Machine-learning estimates, not calculations

[surrogate HSE06] Hf0.5Zr0.5O2 in hafnia's polar orthorhombic form, with Hf and Zr in alternate (001) planes, Be on Zr's site next to interstitial H (remark: shallow levels aren't counted): thermodynamic +2/+1 level above the valence band = 0.61 eV
[estimated HSE06] m-HfO2, Te on O's site next to interstitial N (remark: shallow levels aren't counted): transition level above valence band (+5/+4) = 1.08 eV
[ML-estimated HSE06] wurtzite AlN (P63mc), As_N-Sn_Al pair (remark: shallow levels aren't counted): +3/+2 charge-state transition energy above the VBM = 0.14 eV
[ML-HSE06] α-quartz SiO2 (P3221), Cu interstitial paired with Fe occupying one Si site at nearest-neighbour distance (remark: shallow levels aren't counted): transition level above valence band (0/-2) = 6.74 eV
[ML-estimated HSE06] wurtzite GaN, Be-on-Ga substitution with one Ni atom in place of a host Ga atom as its nearest neighbour (remark: shallow levels aren't counted): transition level above valence band (-1/-2) = 1.5 eV
[ML-predicted HSE06] bulk hexagonal BN, complex of a V_N vacancy and a Na_i interstitial (remark: shallow levels aren't counted): position of the +1/0 level above the VBM = 2.48 eV
[estimated HSE06] 4H-SiC, Se at a site normally held by C next to the Se_C substitutional defect (remark: shallow levels aren't counted): +1/0 level relative to the VBM = 2.62 eV
[ML-HSE06] bixbyite In2O3, Ta on In's site next to a vacancy of In (remark: shallow levels aren't counted): E(+2/-1) − E_VBM = 1.45 eV
[ML-HSE06] crystalline InGaZnO4, with Ga and Zn ordered in rows, nearest-neighbour configuration of a vacancy on the Zn sublattice and Hf occupying one Zn site (remark: shallow levels aren't counted): +1/0 thermodynamic level (from VBM) = 0.62 eV
[ML-HSE06] m-ZrO2, extra H atom between lattice sites and an extra Cr atom between lattice sites on neighbouring sites (remark: shallow levels aren't counted): ε(0/-1) − E_V = 4.35 eV
[estimated HSE06] c-Si, Ge_Si-Mn_i complex (remark: shallow levels aren't counted): transition level for +2/+1 relative to the VBM = 0.34 eV
[ML-estimated HSE06] cubic diamond (C), nearest-neighbor pair of an I_C substitution and Al substituting for C (remark: shallow levels aren't counted): transition level above valence band (-1/-2) = 5.06 eV
[ML-DFT-HSE06] θ-Al2O3 (C2/m), Si on Al's site next to interstitial vanadium (V, which isn't a vacancy) (remark: shallow levels aren't counted): trap level Et − Ev (+1/0) = 5.31 eV
[ML-HSE06] rutile SnO2, Ag at a site normally held by Sn in the first coordination shell of a single Si atom replacing Sn (remark: shallow levels aren't counted): ε(0/-1) − E_V = 1.08 eV
[ML-estimated HSE06] bulk 2H-MoS2, P atom occupying a Mo site next to Zn in place of one Mo atom (remark: shallow levels aren't counted): thermodynamic -2/-3 level above the valence band = 1.09 eV
[surrogate HSE06] Si2N2O (Cmc21), nearest-neighbor pair of substitutional Ti on the Si sublattice and substitutional Te on the O sublattice (remark: shallow levels aren't counted): position of the +2/+1 level above the VBM = 0.88 eV